Machine-learning estimates, not calculations

Q: What does surrogate r2SCAN+rVV10 give for R-3m KErS2(0001) on Fd-3m Ge(100)?
A: The work of separation W_sep is 0.35 J m⁻².

Task: estimate the surrogate r2SCAN+rVV10 result for a HfW2(110)/CdTe(110) junction (remark: this method failed a lab check: work of separation).
Answer: work of separation W_sep 2.15 J m⁻²

Q: What does surrogate r2SCAN+rVV10 give for a HfB2(11-20)/Be(10-11) junction?
A: The work of separation W_sep is 3.81 J m⁻².

Task: estimate the surrogate r2SCAN+rVV10 result for a Sn(100)/CaBr2(010) junction (remark: this method failed a lab check: work of separation).
Answer: work of separation W_sep 0.22 J m⁻²